Machine-learning estimates, not calculations

wurtzite AlN, Be substituting for Al adjacent to one Li atom in an interstitial position
functional: estimated HSE06
energy lowering upon pairing, Be_Al(-1) + Li_i(+1) → Be_Al–Li_i(0): 1.19 eV

c-Si, interstitial Co next to interstitial Cu
functional: surrogate HSE06
remark: shallow levels aren't counted
+2/+1 charge-state transition energy above the VBM: 0.55 eV

2H-MoS2 (P63/mmc), Be on Mo's site next to Cl on S's site
functional: surrogate HSE06
binding energy (positive if they attract) (Be_Mo(-2) + Cl_S(0) → Be_Mo–Cl_S(-2)): 1.69 eV

m-ZrO2, 1NN complex of a single Ba atom replacing Zr with the Mg_Zr substitutional defect
functional: surrogate HSE06
binding energy evaluated at the host's own trapped hole's level: 0.39 eV

alpha-SnO (P4/nmm), Ti substituting for Sn with the K-on-Sn substitution as its nearest neighbour
functional: ML-HSE06
E_B (neutral): 0.17 eV

bixbyite Y2O3, W occupying one Y site in the first coordination shell of the Mg_Y substitutional defect
functional: ML-estimated HSE06
energy gain upon Mg_Y(-1) + W_Y(+1) → Mg_Y–W_Y(0): 0.46 eV

hexagonal La2O3, Se on O's site next to Zn on La's site
functional: estimated HSE06
remark: shallow levels aren't counted
position of the +3/+1 level above the VBM: 1.39 eV

C (Fd-3m), substitutional Sb on the C site paired with As substituting for C at nearest-neighbour distance
functional: ML-estimated HSE06
complex binding energy with E_F at the valence band's top: -3.7 eV

alpha-Al2O3, Fe_Al substitutional defect directly beside As at a site normally held by O
functional: ML-predicted HSE06
neutral complex dissociation energy: 1.25 eV

bixbyite In2O3, oxygen atom at an interstitial site beside selenium replacing an oxygen atom
functional: ML-HSE06
binding energy (positive if they attract) (between neutral defects): 0.55 eV

hafnon (HfSiO4), nearest-neighbor pair of a Lu atom occupying a Si site and a B atom occupying a Si site
functional: estimated HSE06
remark: shallow levels aren't counted
+2/+1 thermodynamic level (from VBM): 0.18 eV

wurtzite GaN, complex of the C interstitial and the Fe-on-Ga substitution at nearest-neighbour separation
functional: estimated HSE06
binding energy (positive if they attract) (Fe_Ga(0) + C_i(+2) → Fe_Ga–C_i(+2)): 0.35 eV

cubic BAs, F on As's site next to Zn on B's site
functional: estimated HSE06
remark: shallow levels aren't counted
energy of the 0/-1 transition above the valence band top: 1.23 eV

zinc-blende GaAs (F-43m), interstitial H next to an extra, interstitial Li atom
functional: estimated HSE06
remark: shallow levels aren't counted
+2/0 level relative to the VBM: 0.39 eV

Hf0.5Zr0.5O2 in hafnia's polar orthorhombic form, with Hf and Zr in alternate (001) planes, N atom occupying an O site next to an O atom at an interstitial site
functional: surrogate HSE06
remark: shallow levels aren't counted
thermodynamic charge transition level (+5/+3) from the valence band: 1.03 eV

crystalline InGaZnO4, with Ga and Zn ordered in rows, interstitial Co atom and a single Li interstitial on neighbouring sites
functional: surrogate HSE06
remark: shallow levels aren't counted
distance of the +3/+2 level below the conduction band: 1.43 eV

beta-Ga2O3, nearest-neighbor pair of a Mo_Ga substitution and Mo replacing a Ga atom
functional: surrogate HSE06
stabilization energy of the pair in Mo_Ga(0) + Mo_Ga(0) → Mo_Ga–Mo_Ga(0): 0.19 eV

ZnTe (F-43m), Ti_int^0, zinc-blende
functional: ML-predicted HSE06
rate-limiting migration barrier: 1.17 eV

α-quartz GeO2 (P3121), Te at a site normally held by O with substitutional Al on the Ge site as its nearest neighbour
functional: ML-estimated HSE06
complex binding energy, Al_Ge(0) + Te_O(+1) → Al_Ge–Te_O(+1): 2.6 eV

cubic ZnSe, complex of substitutional B on the Zn sublattice and In substituting for Zn
functional: estimated HSE06
energy lowering upon pairing, B_Zn(+1) + In_Zn(+1) → B_Zn–In_Zn(+2): -0.19 eV

GaP, N_int in the +1 charge state, zinc-blende
functional: surrogate r2SCAN
long-range migration barrier: 1.43 eV

rutile SnO2 (P42/mnm), B on Sn's site next to In on Sn's site
functional: ML-estimated HSE06
remark: shallow levels aren't counted
-1/-2 thermodynamic level (from VBM): 1.49 eV

4H-SiC, Al on C's site next to interstitial O
functional: ML-predicted HSE06
binding energy, neutral complex from neutral partners: 1.35 eV

monoclinic HfO2, P-on-O substitution with substitutional I on the O site as its nearest neighbour
functional: surrogate HSE06
remark: shallow levels aren't counted
position of the +6/+4 level above the VBM: 1.61 eV